At the ML-r2SCAN+rVV10 level, the (010) surface of Sr2YInTe5 (space group Cmc21) shows a surface energy γ of 0.47 J m⁻². At the ML-r2SCAN level, the (10-11) surface of Sc2W3Al (space group R-3m) shows a surface energy γ of 2.24 J m⁻².